As10Te3 (space group R-3m, no. 166) by ML-r2SCAN+rVV10 => bulk modulus 33 GPa
Co2Sn3Te3 (space group R-3) by ML-r2SCAN => bulk modulus 82 GPa
MnTi3Co8Ga4 (space group R-3m, no. 166) by ML-r2SCAN => bulk modulus 185 GPa
MnGe5Bi2Se9 (space group P1, no. 1) by ML-r2SCAN => bulk modulus 24 GPa
Y6NiSe3S2 (space group C2/m, no. 12) by ML-r2SCAN => bulk modulus 77 GPa
GaH2PuO8 (space group Pmmm, no. 47) by ML-r2SCAN+U => bulk modulus 52 GPa
Nb4ZnMg3 (space group P4/mmm, no. 123) by ML-r2SCAN => bulk modulus 96 GPa
CaNb42Mo3Pt4Pb (space group P31m, no. 157) by ML-r2SCAN => bulk modulus 175 GPa
Y6CuZn5 (space group Cmmm, no. 65) by ML-r2SCAN => bulk modulus 67 GPa
Ti4Be2O (space group Fd-3m) by ML-r2SCAN => bulk modulus 154 GPa
Zr2Ni2In (space group P4/mbm, no. 127) by ML-r2SCAN => bulk modulus 140 GPa
Pt9Cu2H (space group P4/mmm, no. 123) by ML-r2SCAN => bulk modulus 248 GPa
NbPd9Al2 (space group P4/mmm, no. 123) by ML-r2SCAN => bulk modulus 190 GPa
MgTiNi2As2 (space group P63/mmc, no. 194) by ML-r2SCAN => bulk modulus 121 GPa
CeAgSb2 (space group P4/nmm, no. 129) by ML-r2SCAN => bulk modulus 62 GPa
CsCoCu2NiSe6 (space group P3m1) by ML-r2SCAN => bulk modulus 37 GPa